Within ML-DFT (r2SCAN), orthorhombic Mg<sub>2</sub>Zr<sub>9</sub>Ti<sub>4</sub>Cu<sub>6</sub> [Cmmm] is found to have a T<sub>lum</sub> (film thickness 10 nm) of 21.0 %. rhombohedral Pd<sub>3</sub>Te<sub>4</sub> [R-3m] was studied in ML-DFT (r2SCAN), where its T<sub>lum</sub> (film thickness 10 nm) equals 24.2 %. tetragonal SbZn<sub>3</sub>Nb [I4mm] was studied in ML-DFT (r2SCAN), where its T<sub>lum</sub> (film thickness 10 nm) equals 21.4 %. Within ML-DFT (r2SCAN), monoclinic Pt<sub>7</sub>InSn<sub>2</sub>Zn<sub>2</sub> [C2/m] is found to have a T<sub>lum</sub> (film thickness 10 nm) of 25.8 %.